Estimates, from a fitted model

For each compound: ML-estimated highest phonon frequency [cm⁻¹]; ML-estimated Young's modulus [GPa]
Sm<sub>2</sub>MgS<sub>4</sub> 339 69
Mn<sub>0.7</sub>Fe<sub>0.3</sub>CO<sub>3</sub> (R-3c, rhombohedral) 1460 108
Ca<sub>2</sub>SnWO<sub>6</sub> 809 116
Na<sub>6</sub>Yb<sub>2</sub>Pt<sub>3</sub>Cl<sub>18</sub> 322 23.1
Ge<sub>0.2</sub>Si<sub>0.8</sub>O<sub>2</sub> 1174 88
Rb<sub>3</sub>CoBr<sub>8</sub> 233 15.4
Mg<sub>0.05</sub>C<sub>0.95</sub>IN (R3m, rhombohedral) 2238 14.9
LuZnPO 492 156
Ba<sub>2</sub>Sn<sub>0.9</sub>Ge<sub>0.1</sub>O<sub>6</sub>H<sub>6</sub> (P2<sub>1</sub>/c, monoclinic) 3075 44.7
Ca<sub>2</sub>CoSiSO<sub>8</sub> 1225 90
Y<sub>4</sub>ZrAg<sub>3</sub>Sb<sub>7</sub> 195 94
B1.35Cr0.65O3 1250 328
Cu<sub>2</sub>CaMoO<sub>6</sub> 904 85
RbSiNO 1170 94
Tl<sub>2</sub>In<sub>2</sub>Br<sub>6</sub> 179 19.2
NbTlSi<sub>3</sub>O<sub>9</sub> 1183 101